Machine-learning estimates, not calculations

estimated r²SCAN+rVV10 predicts that P42/mnm Bi2MgO6(110) on Cmc21 BaMgF4(010) has a separation work of 0.52 J/m^2.

estimated r²SCAN+rVV10 predicts that bcc Na(110) covered by cubic Pd3Sn(100) has a separation work of 1.72 J/m^2.

estimated r²SCAN+rVV10 gives tetragonal CuAlS2(110) covered by bcc K(110) (remark: this method failed a lab check: work of separation) a separation work of 0.88 J/m^2.

estimated r²SCAN+rVV10 predicts that rock-salt MgO(100) covered by orthorhombic Rb2P3(111) has a separation work of 0.38 J/m^2.

estimated r²SCAN+rVV10 gives cubic NaF(100) covered by cubic V3Si(110) (remark: this method failed a lab check: work of separation) a separation work of 0.84 J/m^2.

estimated r²SCAN+rVV10 gives Pm-3m PrCd(100) on R-3m YOF(0001) (remark: this method failed a lab check: work of separation) a separation work of 0.58 J/m^2.

estimated r²SCAN+rVV10 predicts that monoclinic Pt5Se4(001) covered by cubic NbC(100) has a separation work of 1.35 J/m^2.

estimated r²SCAN+rVV10 gives tetragonal Si3Ge(112) [diamond structure (110)] covered by cubic KMgF3(110) a separation work of 0.94 J/m^2.

estimated r²SCAN+rVV10 gives orthorhombic K2PtS2(011) covered by fcc Rh(110) (remark: this method failed a lab check: work of separation) a separation work of 1.27 J/m^2.

estimated r²SCAN+rVV10 gives perovskite SrBiO3(10-1) covered by α-MoGe2(001) (remark: this method failed a lab check: work of separation) a separation work of 2.86 J/m^2.

estimated r²SCAN+rVV10 gives hexagonal Zr(10-11) covered by trigonal Ag2F(10-10) a separation work of 3.85 J/m^2.

estimated r²SCAN+rVV10 predicts that orthorhombic Bi2SiO5(100) covered by cubic YMg(100) (remark: this method failed a lab check: work of separation) has a separation work of 4.14 J/m^2.

estimated r²SCAN+rVV10 gives tetragonal LaCuOSe(100) covered by hcp Os(0001) (remark: this method failed a lab check: work of separation) a separation work of 1.88 J/m^2.

estimated r²SCAN+rVV10 gives C2/m NbAs2(001) on Im-3m Cs(100) a separation work of 1.07 J/m^2.

estimated r²SCAN+rVV10 gives cubic ZrB12(111) covered by rhombohedral Ti5Al2C3(0001) a separation work of 8.3 J/m^2.

estimated r²SCAN+rVV10 gives I4/mcm Fe2B(101) on Pm-3n W(100) a separation work of 5.2 J/m^2.

estimated r²SCAN+rVV10 gives Pm-3m HoTl(100) on P4/nmm LaOF(001) (remark: this method failed a lab check: work of separation) a separation work of 1.55 J/m^2.

estimated r²SCAN+rVV10 gives hexagonal Mg(0001) covered by CsCl-type LiTl(111) a separation work of 1.15 J/m^2.

estimated r²SCAN+rVV10 predicts that 2H-AgAlO2(10-10) covered by tetragonal ZrH2(101) (remark: this method failed a lab check: work of separation) has a separation work of 1.56 J/m^2.

estimated r²SCAN+rVV10 predicts that the La(001)/TiSi2(111) (C49 type) interface (remark: this method has passed no lab check, and failed one on pairs that react) has an ideal work of separation (W_sep) of 2.57 J/m^2.

estimated r²SCAN+rVV10 gives cubic SrS(100) covered by post-perovskite CaPtO3(011) a separation work of 1.29 J/m^2.

estimated r²SCAN+rVV10 predicts that orthorhombic Sb2Se3(100) covered by fcc Ni(110) (remark: this method failed a lab check: work of separation) has a separation work of 2.08 J/m^2.

estimated r²SCAN+rVV10 predicts that orthorhombic BiInO3(010) covered by orthorhombic Sc2Te3(001) has a separation work of 1.35 J/m^2.

estimated r²SCAN+rVV10 gives R-3m PtCoO2(0001) on P42/mnm SnO2(101) (remark: this method failed a lab check: work of separation) a separation work of 3.96 J/m^2.

estimated r²SCAN+rVV10 gives I41/amd Sn(101) on P42/mnm MgH2(110) (remark: this method failed a lab check: work of separation) a separation work of 0.54 J/m^2.

estimated r²SCAN+rVV10 gives tetragonal Nb21S8(110) covered by fcc Pd(111) a separation work of 4.65 J/m^2.

estimated r²SCAN+rVV10 gives Pna21 MgSiN2(010) on Fm-3m Rb2O(111) a separation work of 0.47 J/m^2.

estimated r²SCAN+rVV10 gives hexagonal LaBr3(10-10) covered by tetragonal Ca4As2O(101) a separation work of 0.62 J/m^2.

estimated r²SCAN+rVV10 gives trigonal SnS2(0001) covered by rhombohedral MgPdF6(0001) a separation work of 0.28 J/m^2.

estimated r²SCAN+rVV10 predicts that R-3c RhF3(01-12) on P2/c ScTaO4(010) has a separation work of 1.64 J/m^2.

estimated r²SCAN+rVV10 predicts that the Ir(001)/orthorhombic perovskite-structured LaGaO3(120) interface (remark: this method failed a lab check: a work of adhesion's change between two substrates) has an ideal work of separation (W_sep) of 1.76 J/m^2.

estimated r²SCAN+rVV10 gives cubic YPd3(110) covered by cubic NiMnSb(110) a separation work of 3.25 J/m^2.